ML estimates for materials that may not exist (not calculations).

InSb0.125As0.875/In0.125Al0.6875Ga0.1875Sb interface, (001) orientation, at the in-plane lattice constant of InAs / ML-HSE06 + SOC (remark: this method failed a lab check) / electron barrier from the first layer into the second: 1.35 eV
WSe2(0001) (P63/mmc) with a Re(0001) (P63/mmc) overlayer / ML-r2SCAN+rVV10 (remark: this method failed a lab check) / work of separation: 1.17 J/m²
GePBr in Pnma / ML-r2SCAN and r2SCAN+rVV10 / electronic permittivity: 5.95
triclinic La10AgBSe2S19 in P1, no. 1 / ML-DFT (r2SCAN) / mean lattice thermal conductivity with one isotope of each element at 300 K by the Boltzmann equation in r2SCAN: 0.97 W/(m K)